Machine-learning estimates, not calculations

compound  space group  case  method  result
Ge  Fd-3m  Hf atom at an interstitial site [+2], diamond-cubic  surrogate r2SCAN  migration enthalpy 1.53 eV
fluorite CaF2  -  interstitial Zr in the +4 charge state  estimated r2SCAN  migration barrier 2.96 eV
SiC  -  Na on C moving with a neighbouring V_C, q = -1, 3C  estimated r2SCAN  migration barrier 4.45 eV
CdTe  F-43m  Hf_i(+4), zinc-blende  surrogate r2SCAN  long-range migration barrier 1.42 eV
zinc-blende ZnS  -  interstitial Ta atoms carrying total charge +3  estimated HSE06  rate-limiting migration barrier 1.34 eV
In2O3  Ia-3  As_i with charge +1, bixbyite  ML-HSE06  energy barrier for diffusion (excluding formation) 1.21 eV
Al2O3  -  Mo(i)(+3), θ-phase  ML-estimated HSE06  energy barrier for diffusion (excluding formation) 1.75 eV